Task: estimate the ML-r²SCAN, quasi-harmonic to first order result for BiGaHfO5 (C2/c).
Answer: r²SCAN orientation-averaged coefficient of linear thermal expansion at room temperature 4 ppm/°C

Task: estimate the ML-r²SCAN, quasi-harmonic to first order result for Ag4Ga (P213).
Answer: r²SCAN orientation-averaged coefficient of linear thermal expansion at room temperature 21 ppm/°C

Q: What does ML-r²SCAN give for MnAl3Ge2 (Pbcn)?
A: The α_V/3 at room temperature is 16 ppm/°C.

Task: estimate the ML-r²SCAN result for CaGd4O11 (P6322).
Answer: α_V/3 at room temperature 10 ppm/°C